Surrogate-model predictions

Task: estimate the ML-r²SCAN+rVV10 result for TaNi3(100)/SrAgP(0001) (remark: this method failed a lab check: work of separation).
Answer: ideal work of separation (W_sep) 2.29 J/m²

Task: estimate the ML-r²SCAN+rVV10 result for Cmce KO(111) on R-3m Sr3P2O8(0001).
Answer: ideal work of separation (W_sep) 0.61 J/m²

Task: estimate the ML-r²SCAN+rVV10 result for NbRuSb(110)/Gd3NbO7(100).
Answer: ideal work of separation (W_sep) 1.65 J/m²

Q: What does ML-r²SCAN+rVV10 give for Sr(0001)/SrH2(001) (remark: this method failed a lab check: work of separation)?
A: The ideal work of separation (W_sep) is 0.7 J/m².

Task: estimate the ML-r²SCAN+rVV10 result for Rb2PbCl6(111)/hexagonal MoTe2(0001).
Answer: ideal work of separation (W_sep) 0.29 J/m²

Task: estimate the ML-r²SCAN+rVV10 result for Al(110)/V2AlC(0001).
Answer: ideal work of separation (W_sep) 3.91 J/m²

Q: What does ML-r²SCAN+rVV10 give for NbIr(110)/Bi2In4S9(100) (remark: this method failed a lab check: work of separation)?
A: The ideal work of separation (W_sep) is 2.03 J/m².

Q: What does ML-r²SCAN+rVV10 give for Sr(111)/Co2Si-type Ni2Si(100) (remark: this method has passed no lab check, and failed one on pairs that react)?
A: The separation work is 2.5 J/m².

Task: estimate the ML-r²SCAN+rVV10 result for TiIr3(110)/Cr3C(011).
Answer: ideal work of separation (W_sep) 5.67 J/m²

Q: What does ML-r²SCAN+rVV10 give for Co2Si(001)/TaB2(10-11)?
A: The ideal work of separation (W_sep) is 3.81 J/m².

Q: What does ML-r²SCAN+rVV10 give for Pm-3m Ni3Ge(111) on Fm-3m TiC(100)?
A: The ideal work of separation (W_sep) is 2.83 J/m².

Q: What does ML-r²SCAN+rVV10 give for TaN(10-11) [P-62m]/Pd7Se2(001)?
A: The ideal work of separation (W_sep) is 2.78 J/m².

Q: What does ML-r²SCAN+rVV10 give for P4/nmm PrOCl(001) on Fm-3m LiCl(100)?
A: The ideal work of separation (W_sep) is 0.22 J/m².

Q: What does ML-r²SCAN+rVV10 give for V(100)/Gd2BiO2(103)?
A: The ideal work of separation (W_sep) is 2.5 J/m².

Task: estimate the ML-r²SCAN+rVV10 result for LaRu2(111)/rhombohedral Al2O3(0001) (remark: this method failed a lab check: work of separation).
Answer: ideal work of separation (W_sep) 2.21 J/m²

Task: estimate the ML-r²SCAN+rVV10 result for Zr9S2(101)/Zr3AlN(021).
Answer: ideal work of separation (W_sep) 3.45 J/m²

Task: estimate the ML-r²SCAN+rVV10 result for P63/mmc Nd(0001) on P-6m2 ZrTe(11-20).
Answer: ideal work of separation (W_sep) 2.11 J/m²

Task: estimate the ML-r²SCAN+rVV10 result for Pm-3m SrHg(100) on I4/mmm WSi2(110).
Answer: ideal work of separation (W_sep) 2.08 J/m²

Task: estimate the ML-r²SCAN+rVV10 result for ScSi(001)/NbAs(001).
Answer: ideal work of separation (W_sep) 3.24 J/m²

Task: estimate the ML-r²SCAN+rVV10 result for P4/mbm Hf3Ge2(100) on P21/m Zn3Mo2O9(001) (remark: this method failed a lab check: work of separation).
Answer: ideal work of separation (W_sep) 2.94 J/m²

Q: What does ML-r²SCAN+rVV10 give for P42/n Hf3Ge(110) on Pm-3m K3AuO(110) (remark: this method failed a lab check: work of separation)?
A: The ideal work of separation (W_sep) is 1.95 J/m².

Q: What does ML-r²SCAN+rVV10 give for TbN(100)/SrTiN2(001)?
A: The ideal work of separation (W_sep) is 0.78 J/m².

Task: estimate the ML-r²SCAN+rVV10 result for Pnma PdGe(011) on Pm-3m CoAl(100).
Answer: ideal work of separation (W_sep) 3.84 J/m²

Task: estimate the ML-r²SCAN+rVV10 result for Zr3Si(100)/Ta2Se(001).
Answer: ideal work of separation (W_sep) 1.59 J/m²